Surrogate-model predictions

Formula	Symmetry	System	Theory	Result
monoclinic ZrO2	P21/c	Ca occupying one Zr site as a nearest neighbour of a single Na atom replacing Zr	estimated HSE06	binding energy for E_F pinned at the host's own trapped hole's level 1.03 eV
cubic Sc2O3	Ia-3	complex of Al on the Sc sublattice and the As_O substitutional defect at nearest-neighbour separation	estimated HSE06	complex binding energy, Al_Sc(0) + As_O(+5) → Al_Sc–As_O(+5) 1.75 eV
β-Ga2O3	-	gallium vacancy paired with an oxygen interstitial	surrogate HSE06	neutral complex dissociation energy 2.35 eV
β-Si3N4	-	complex of an As atom occupying a Si site and S substituting for N	surrogate HSE06	energy released by the reaction As_Si(+1) + S_N(+1) → As_Si–S_N(+2) -0.53 eV
wurtzite AlN	-	Cl_N-Te_N complex	ML-predicted HSE06	binding energy (Fermi level at mid-gap) -0.74 eV
zinc-blende GaP	-	nearest-neighbour pair of the Se_P substitutional defect and substitutional Li on the Ga site	ML-predicted HSE06	neutral-state association energy 3.03 eV
Ge-I	-	Si on Ge's site next to interstitial N	surrogate HSE06	pair binding energy (Si_Ge(0) + N_i(0) → Si_Ge–N_i(0)) 0.49 eV
zinc-blende SiGe	-	1NN complex of one C atom in an interstitial position with the O_Si substitutional defect, an ordered alloy	ML-HSE06	binding energy (positive if they attract) (Fermi level at mid-gap) 2.38 eV